Estimates for ideal, clean interfaces

Compound	Theory	Work of separation [J/m²]
ScPt(111)/NdMg₂(111)	ML-predicted r2SCAN+rVV10	2.7
ScPt₃(100)/ZrRu(111)	ML-predicted r2SCAN+rVV10	4.27